Estimates for ideal, clean interfaces

compound, functional, remark, result
Cmcm ZrGe2(010)/R-3m SrUO4(01-12) interface, estimated r2SCAN+rVV10, this method failed a lab check: work of separation, ideal work of separation (W_sep) 2.23 J m⁻²
diamond-structured C(001) with a Ru(0001) overlayer, estimated r2SCAN+rVV10, this method failed its lab check, separation work 3.98 J m⁻²
Fm-3m AgBr(100)/I4/m Ba2CaWO6(110) interface, estimated r2SCAN+rVV10, -, ideal work of separation (W_sep) 0.94 J m⁻²
Fm-3m Co(100)/Fm-3m Ac(110) interface, estimated r2SCAN+rVV10, -, ideal work of separation (W_sep) 2.49 J m⁻²
F-43m InAs(110)/F-43m BeS(110) interface, estimated r2SCAN+rVV10, -, ideal work of separation (W_sep) 0.22 J m⁻²
C2/m Lu2Si2O7(110) on P4/nmm SmSF(001), estimated r2SCAN+rVV10, -, ideal work of separation (W_sep) 0.75 J m⁻²
Fm-3m Fe3Si(110)/Fm-3m Na2Se(111) interface, estimated r2SCAN+rVV10, this method failed a lab check: work of separation, ideal work of separation (W_sep) 0.6 J m⁻²
PbF2(110) with a Hf(0001) overlayer, estimated r2SCAN+rVV10, this method failed a lab check: a work of adhesion's change between two substrates, separation work 2.53 J m⁻²
C2/m Pt3Si(110)/Pnnm FeP2(010) interface, estimated r2SCAN+rVV10, this method failed a lab check: work of separation, ideal work of separation (W_sep) 3.15 J m⁻²
R-3m KTbS2(10-14)/Fm-3m Mg2Si(111) interface, estimated r2SCAN+rVV10, -, ideal work of separation (W_sep) 0.81 J m⁻²
Cmcm V2B3(010) on P-62m TaN(10-10), estimated r2SCAN+rVV10, -, ideal work of separation (W_sep) 5.33 J m⁻²
P4/mmm TaRu(101)/Fm-3m BaS(100) interface, estimated r2SCAN+rVV10, this method failed a lab check: work of separation, ideal work of separation (W_sep) 1.56 J m⁻²
C2/m Pt3Si(110)/P-31m Ta2N(10-10) interface, estimated r2SCAN+rVV10, -, ideal work of separation (W_sep) 4.14 J m⁻²
Im-3m Cr(100)/Fddd SrN6(001) interface, estimated r2SCAN+rVV10, this method failed a lab check: work of separation, ideal work of separation (W_sep) 1.81 J m⁻²
Fd-3m LaRu2(100)/Pnma Ni2Ge(001) interface, estimated r2SCAN+rVV10, -, ideal work of separation (W_sep) 3.63 J m⁻²
Im-3m K(100)/Cmcm YGe3(010) interface, estimated r2SCAN+rVV10, -, ideal work of separation (W_sep) 1.34 J m⁻²
P63/mcm Zr5Si3(10-10) on P-3m1 Ta2C(0001), estimated r2SCAN+rVV10, -, ideal work of separation (W_sep) 4.72 J m⁻²
R-3m SrZrN2(10-14)/Fm-3m K2PtCl6(100) interface, estimated r2SCAN+rVV10, -, ideal work of separation (W_sep) 0.97 J m⁻²
P6_3/mmc Ru(10-11)/P-6m2 ZrTe(10-10) interface, estimated r2SCAN+rVV10, -, ideal work of separation (W_sep) 2.06 J m⁻²
Im-3m Na(110)/P4_2/nmc Nb4O5(100) interface, estimated r2SCAN+rVV10, -, ideal work of separation (W_sep) 1.35 J m⁻²
Cmcm SrSn(010)/P2_1/c LaVO4(010) interface, estimated r2SCAN+rVV10, this method failed a lab check: work of separation, ideal work of separation (W_sep) 0.78 J m⁻²
R-3m KDyS2(10-14)/Cmc2_1 Sr2Nb2O7(010) interface, estimated r2SCAN+rVV10, -, ideal work of separation (W_sep) 0.82 J m⁻²
Pm-3m NiAl(110) on Imm2 Cu2GeTe3(010), estimated r2SCAN+rVV10, -, ideal work of separation (W_sep) 1.16 J m⁻²
Pnma Ni2Ge(100)/P6_3/mmc Hf(10-11) interface, estimated r2SCAN+rVV10, -, ideal work of separation (W_sep) 3.91 J m⁻²
P6_3/mmc Tm(10-11)/P6_3mc InN(0001)A interface, estimated r2SCAN+rVV10, this method failed a lab check: work of separation, ideal work of separation (W_sep) 3.88 J m⁻²
TaB(111) with a Co(0001) overlayer, estimated r2SCAN+rVV10, "this method has passed no lab check, and failed one on pairs that react", separation work 4.55 J m⁻²
Fm-3m NaBr(110)/I4_1/a BaWO4(001) interface, estimated r2SCAN+rVV10, -, ideal work of separation (W_sep) 0.41 J m⁻²
Pm-3m TiIr3(100) on F-43m AgI(110), estimated r2SCAN+rVV10, this method failed a lab check: work of separation, ideal work of separation (W_sep) 1.82 J m⁻²
P-3m1 Ti2O(01-11)/P2_1/c Ca3WO6(001) interface, estimated r2SCAN+rVV10, this method failed a lab check: work of separation, ideal work of separation (W_sep) 2.42 J m⁻²
Pm-3m HoRh(110) on P-6m2 ZrTe(11-20), estimated r2SCAN+rVV10, -, ideal work of separation (W_sep) 2.09 J m⁻²
W5Si3(101) with a Zr(0001) overlayer, estimated r2SCAN+rVV10, "this method has passed no lab check, and failed one on pairs that react", separation work 4.46 J m⁻²
Sc(0001) on Sr-ended SrVO3(001) (cubic perovskite structure), estimated r2SCAN+rVV10, "this method has passed no lab check, and failed one on pairs that react", separation work 1.98 J m⁻²